ML-r²SCAN+rVV10 gives KTe4Y [P4/nbm] a predicted bandgap energy of 0.38 eV.
ML-r²SCAN+rVV10 on a learned potential's paths predicts that Va_{Cu} migration in BiCuSr2 [Fm-3m] (ion charge: 3, path: the easiest) has a migration energy barrier of 0.95 eV.